{"formula": "Co3Ga2Rh5Ti4Zr6(510) surface", "sg": "C222, orthorhombic", "xc": "ML-r2SCAN+rVV10", "work function Φ [eV]": 4.0}